Estimates from a network trained on simulations for known or invented materials.

[ML-r2SCAN and r2SCAN+rVV10] monoclinic Sr3F8 [#14]: ε_s = 10.3
[ML-r2SCAN+U] triclinic BaCr2PaO8 [#2]: ε_s = 15.3
[ML-r2SCAN+U and HSE06] monoclinic MnPtO4 [#13]: ε_s = 17.5
[ML-r2SCAN] rhombohedral ThAgAsO [#166]: ε_s = 28.1
[ML-r2SCAN] orthorhombic Mg3WN4 [#31]: ε_s = 8.8
[ML-r2SCAN] triclinic Rb3KBe2F8 [#1]: ε_s = 6.48
[ML-r2SCANh] monoclinic KBa4Cr2AgSb2O16 [#6]: ε_s = 12.5
[ML-r2SCAN and r2SCAN+rVV10] orthorhombic Ga5P3Se3 [#25]: ε_s = 11.1